BaPdAl2Sn (I4mm, no. 107) was studied in ML-r2SCAN, where its CIE 1976 lightness equals 79.1.

Within ML-HSE06, MgSe2As2Au2 (R3m, no. 160) is found to have an estimated lowest direct bandgap of 1.16 eV.